Machine-learning estimates (not simulated directly):

Calculations on a film of Ni₃Si on 6H-SiC(000-1) with ML-r²SCAN with HSE06 band edges (remark: this method failed a lab check) yield an n-type Schottky barrier of 0.96 eV.
Calculations on a film of Zr₂Rh on BeTe(001) with ML-r²SCAN with HSE06 band edges (remark: this method failed a lab check) yield an n-type Schottky barrier of 1.67 eV.
With ML-r²SCAN with HSE06 band edges, we obtain for Ru2B3 on Si(111), with segregated Ga (remark: this method failed a lab check) an n-type Schottky barrier of 0.63 eV.
Calculations on a film of V₃Rh on SiGe(100) with ML-r²SCAN with HSE06 band edges (remark: this method failed a lab check) yield an n-type Schottky barrier of 0.68 eV.
Calculations on a film of V₂AlC on InGaAs₂(001) with ML-r²SCAN with HSE06 band edges (remark: this method failed a lab check) yield an n-type Schottky barrier of -0.18 eV.
With ML-r²SCAN with HSE06 band edges, we obtain for a film of ZrOs on Si(110), with Ge segregation (remark: this method failed a lab check) an n-type Schottky barrier of 0.33 eV.
With ML-r²SCAN with HSE06 band edges, we obtain for a film of Au₂Ga on Si(111), with Sr segregation (remark: this method failed a lab check) an n-type Schottky barrier of 0.63 eV.
With ML-r²SCAN with HSE06 band edges, we obtain for a film of PdGa₅ on GaN(10-10) (remark: this method failed a lab check) an n-type Schottky barrier of 1.08 eV.